Values estimated by a neural network for known or invented materials:

| formula | method | remark | electron Schottky barrier [eV] |
|---|---|---|---|
| cobalt aluminide/zinc selenide (001) Schottky contact | ML-r2SCAN with HSE06 band edges | this method failed a lab check | 1.01 |
| MgCu2/β-Ga2O3 (-201) Schottky contact | ML-r2SCAN with HSE06 band edges | this method failed a lab check | -0.06 |
| trinickel boride/germanium (111) Schottky contact | ML-r2SCAN with HSE06 band edges | this method failed a lab check | 0.62 |
| HfRh3/InAlAs2 (001) Schottky contact | ML-r2SCAN with HSE06 band edges | this method failed a lab check | 0.61 |
| NbRh/gallium nitride (10-10) Schottky contact | ML-r2SCAN with HSE06 band edges | this method failed a lab check | 0.80 |
| dicobalt silicide/zinc oxide (10-10) Schottky contact | ML-r2SCAN with HSE06 band edges | this method failed a lab check | -0.12 |
| VIr/c-BN (001) Schottky contact | ML-r2SCAN with HSE06 band edges | this method failed a lab check | 3.39 |
| Mg2Er/aluminum arsenide (001) Schottky contact | ML-r2SCAN with HSE06 band edges | this method failed a lab check; 4f levels left out | 0.47 |
| Pt2Sn3 on Ge(001) | ML-r2SCAN with HSE06 band edges | this method failed a lab check | 0.69 |
| dicobalt silicide/SiGe (001) Schottky contact | ML-r2SCAN with HSE06 band edges | this method failed a lab check | 0.72 |
| ScNiGa2 on N-terminated diamond(110) | ML-r2SCAN with HSE06 band edges | this method failed a lab check | 2.54 |
| Zr3Si2/zinc oxide (000-1) Schottky contact | ML-r2SCAN with HSE06 band edges | this method failed a lab check | 0.13 |
| Ru on 4H-SiC(0001) | ML-r2SCAN with HSE06 band edges | this method failed a lab check | 1.93 |
| HfPd3/silicon (111) Schottky contact | ML-r2SCAN with HSE06 band edges | this method failed a lab check | 0.61 |
| RuGa on InGaP2(110) | ML-r2SCAN with HSE06 band edges | this method failed a lab check | 0.89 |
| RhPb2 on Si(001), with segregated Au | ML-r2SCAN with HSE06 band edges | this method failed a lab check | 0.65 |
| ScGe on diamond(001) | ML-r2SCAN with HSE06 band edges | this method failed a lab check | 4.04 |
| ZrGa/InAlAs2 (110) Schottky contact | ML-r2SCAN with HSE06 band edges | this method failed a lab check | 0.38 |
| pentatungsten trisilicide/silicon (110) Schottky contact, with interfacial Al | ML-r2SCAN with HSE06 band edges | this method failed a lab check | 0.53 |
| Pd3P/germanium (110) Schottky contact | ML-r2SCAN with HSE06 band edges | this method failed a lab check | 0.60 |
| NbAu2/3C-SiC (001) Schottky contact | ML-r2SCAN with HSE06 band edges | this method failed a lab check | 0.45 |
| manganese monosilicide/zinc oxide (10-10) Schottky contact | ML-r2SCAN with HSE06 band edges | this method failed a lab check | -0.12 |
| LaRu2/α-Ga2O3 (0001) Schottky contact | ML-r2SCAN with HSE06 band edges | this method failed a lab check | 0.25 |
| ScNi2Ga/gallium antimonide (110) Schottky contact | ML-r2SCAN with HSE06 band edges | this method failed a lab check | 0.12 |
| cobalt monosilicide/α-Ga2O3 (0001) Schottky contact | ML-r2SCAN with HSE06 band edges | this method failed a lab check | 0.53 |
| Cu3Se2/AlGaN2 (000-1) Schottky contact | ML-r2SCAN with HSE06 band edges | this method failed a lab check | 3.12 |
| tantalum monoboride/4H-SiC (000-1) Schottky contact | ML-r2SCAN with HSE06 band edges | this method failed a lab check | 1.37 |
| scandium diboride/cadmium selenide (000-1) Schottky contact | ML-r2SCAN with HSE06 band edges | this method failed a lab check | -0.04 |
| AuSn/N-terminated diamond (110) Schottky contact | ML-r2SCAN with HSE06 band edges | this method failed a lab check | 2.17 |
| SrSi on Ge(001) | ML-r2SCAN with HSE06 band edges | this method failed a lab check | 0.44 |
| Ta2AlC/silicon (111) Schottky contact | ML-r2SCAN with HSE06 band edges | this method failed a lab check | 0.32 |
| scandium monosilicide/H-terminated diamond (110) Schottky contact | ML-r2SCAN with HSE06 band edges | this method failed a lab check | 4.62 |